Machine-learning estimates, not calculations

formula, functional, remark, ideal work of separation [J m-2]
P-3m1 Ta2C(0001) on Fd-3m ScNi2(110), ML-predicted r2SCAN+rVV10, -, 4.74
BiOI(001) [P4/nmm] on top of MgS(100) [Fm3̄m], ML-predicted r2SCAN+rVV10, -, 0.23
Ir(100) [Fm3̄m] on top of YRh₂(110) [Fd3̄m], ML-predicted r2SCAN+rVV10, -, 4.49
YGe₃(010) [Cmcm] on top of Ta₂C(011̄1) [P3̄m1], ML-predicted r2SCAN+rVV10, -, 3.17
MgPdF₆(0001) [R3̄] on top of Fe₂O₃(0001) [R3̄c], ML-predicted r2SCAN+rVV10, -, 1.25
Ni₃P(110) [I4̄] on top of SbI₃(0001) [R3̄], ML-predicted r2SCAN+rVV10, this method failed a lab check: work of separation, 0.6
YI₃(0001) [R3̄] on top of LiI(111) [Fm3̄m], ML-predicted r2SCAN+rVV10, -, 0.23
Cu₃Sn(021) [Pmmn] on top of La(111) [Fm3̄m], ML-predicted r2SCAN+rVV10, -, 2.38
Pm-3m Pd3Sn(111) on Pnma SrCaSi(001), ML-predicted r2SCAN+rVV10, this method failed a lab check: work of separation, 1.95
P63/mmc VP(10-10) on I4/mmm Ba2PbO4(001), ML-predicted r2SCAN+rVV10, this method failed a lab check: work of separation, 1.09
PrBr₃(101̄0) [P6₃/m] on top of Be₂C(111) [Fm3̄m], ML-predicted r2SCAN+rVV10, -, 0.24
NiS(022̄1) [R3m] on top of Si(110) [Fd3̄m], ML-predicted r2SCAN+rVV10, this method failed a lab check: work of separation, 2.08
P42/mnm RuO2(101) on I4/mmm TaNi2(110), ML-predicted r2SCAN+rVV10, -, 3.66
Zn(0001)/SiO₂(110) (rutile type) stack, ML-predicted r2SCAN+rVV10, this method failed a lab check: a work of adhesion's change between two substrates, 0.54
MgAg(100) [Pm3̄m] on top of AcCl₃(101̄0) [P6₃/m], ML-predicted r2SCAN+rVV10, this method failed a lab check: work of separation, 0.28
I4/mcm CoSn2(101) on Pm-3m ZrRu(111), ML-predicted r2SCAN+rVV10, -, 3.47
Cmcm TaB(010) on Fd-3m ZnAl2S4(100), ML-predicted r2SCAN+rVV10, this method failed a lab check: work of separation, 2.72
Nb₃Ge(111) [Pm3̄n] on top of RbI(100) [Fm3̄m], ML-predicted r2SCAN+rVV10, this method failed a lab check: work of separation, 0.55
Cu₃Sn(100) [Pmmn] on top of CoGa(110) [Pm3̄m], ML-predicted r2SCAN+rVV10, -, 2.65
Cmcm CrB(010) on Fm-3m SrTe(100), ML-predicted r2SCAN+rVV10, this method failed a lab check: work of separation, 1.28
TiAl(101) [P4/mmm] on top of Y₃Ge₅(011) [Fdd2], ML-predicted r2SCAN+rVV10, -, 2.52
Fe(110) [Im3̄m] on top of CdSe(110) [F4̄3m], ML-predicted r2SCAN+rVV10, this method failed a lab check: work of separation, 1.68
Pd(110) [Fm3̄m] on top of Ni(110) [Fm3̄m], ML-predicted r2SCAN+rVV10, -, 3.68
TlF(100) [Pbcm] on top of TeO₃(011̄2) [R3̄c], ML-predicted r2SCAN+rVV10, -, 0.81
ScTaO₄(110) [P2/c] on top of UO₃(110) [Pm3̄m], ML-predicted r2SCAN+rVV10, -, 1.21
TaAs(103) [I4₁md] on top of TiAl(001) [P4/mmm], ML-predicted r2SCAN+rVV10, -, 4.09
Ti₂N(111) [P4₂/mnm] on top of Pd(111) [Fm3̄m], ML-predicted r2SCAN+rVV10, -, 4.83
NbB(010) [Cmcm] on top of SnSe(010) [Cmcm], ML-predicted r2SCAN+rVV10, this method failed a lab check: work of separation, 2.39
AuSn(101̄0) [P6₃/mmc] on top of LaS(100) [Fm3̄m], ML-predicted r2SCAN+rVV10, -, 1.36
Mo₂B(001) [I4/mcm] on top of CaSe(100) [Fm3̄m], ML-predicted r2SCAN+rVV10, this method failed a lab check: work of separation, 1.32
HfB₂(112̄0) [P6/mmm] on top of RuAl(100) [Pm3̄m], ML-predicted r2SCAN+rVV10, -, 6.34
KNO₃(112̄0) [R3m] on top of CaMg₂As₂(101̄1) [P3̄m1], ML-predicted r2SCAN+rVV10, -, 0.49